## KTlGa2Cl8 (potassium thallium gallium chloride) [#82]
ML-r2SCAN+rVV10 results
CBM effective mass: 1.7 m_e

## Ag2Hg3Li4S2Se4 [#12]
ML-r2SCAN+rVV10 results
CBM effective mass: 0.21 m_e

## Rb2HfSc2Te2Se4 [P-1]
ML-r2SCAN+rVV10 results
CBM effective mass: 0.8 m_e

## Ag2CsPBr6 [R3]
ML-r2SCAN+rVV10 results
CBM effective mass: 0.9 m_e

## FrAuBr2 (francium gold bromide) [#12]
ML-r2SCAN+rVV10 results
CBM effective mass: 0.6 m_e

## Li8Zn3CdS8 (lithium zinc cadmium sulfide) [#164]
ML-r2SCAN results
CBM effective mass: 0.4 m_e

## K2Na2ThSe4 [C2/m]
ML-r2SCAN+rVV10 results
CBM effective mass: 1.0 m_e

## SrCoCr2O8 (strontium cobalt chromium oxide) [#164]
ML-r2SCAN+U results
CBM effective mass: 3 m_e

## Li3NbO4 [P2/c]
ML-r2SCAN results
CBM effective mass: 2.4 m_e

## TlBaVF6 (thallium barium vanadium fluoride) [#156]
ML-r2SCAN+U results
CBM effective mass: 27 m_e

## K4NbP14Ru2 [C2/c]
ML-r2SCAN results
CBM effective mass: 4 m_e

## KTl2YCl6 [P21/c]
ML-r2SCAN+rVV10 results
CBM effective mass: 1.4 m_e

## CsRbAgP (cesium rubidium silver phosphide) [#11]
ML-r2SCAN+rVV10 results
CBM effective mass: 0.4 m_e

## C10H10O4S [P-1]
ML-r2SCAN+rVV10 results
CBM effective mass: 6 m_e

## Ca2Cd2O12SbSr2W [#1]
ML-r2SCAN results
CBM effective mass: 6 m_e

## La3ZnBi3O10 (lanthanum zinc bismuth oxide) [#218]
ML-r2SCAN results
CBM effective mass: 1.6 m_e